Surrogate-model predictions

Crystal; System; Theory; Binding energy (Fermi level at mid-gap) [eV]
monoclinic HfO2; complex of B on the Hf site and a Ti_Hf substitution; estimated HSE06; 0.34